Predictions of a model fitted to DFT (not first-principles results).

* C5Cu2RuY4 (111) (No. 12): ML-r2SCAN specific surface energy 1.3 J m-2
* niobium subnitride (No. 141), nitrogen vacancy hopping, path: the easiest: ML-r2SCAN on a learned potential's paths migration energy ΔEm 2.6 eV
* Mo(111) on a NdAlO3(10-11) substrate: ML-r2SCAN+rVV10 with HSE06 band edges (remark: this method failed a lab check; 4f levels left out) Schottky barrier Φn 1.6 eV
* interface between Ni and Ge(001): ML-r2SCAN with HSE06 band edges (remark: this method failed a lab check) Schottky barrier Φn 0.6 eV
* cesium tetrahydridoborate (001) (No. 137), from the bulk band edges: ML-r2SCAN ionization energy 6.5 eV
* melt-quenched amorphous In17Te51Zn32: ML-r2SCAN+rVV10 (remark: a learned potential made the glass) density 5.6 g/cm³
* Ba3AsP (P21/c): ML-r2SCAN+rVV10 (remark: without LO-TO splitting) highest optical phonon frequency at Γ 227 cm-1
* HfLiRh2 (No. 62): ML-r2SCAN resistivity ρ at 300 K 17 μΩ·cm
* melt-quenched amorphous Si0.86Hf0.14OxNy (N/(N+O) = 0.75): ML-r2SCAN (remark: a learned potential made the glass) low-frequency dielectric constant 9
* YSe2 (C2/m): ML-r2SCAN (remark: without LO-TO splitting) highest optical phonon frequency at Γ 238 cm-1
* CaSiN2 (Pmna), (101) surface, from the bulk band edges: ML-HSE06 ionization energy 4.0 eV
* BeCl8Rb6 (211) (No. 225): ML-r2SCAN specific surface energy 0.2 J m-2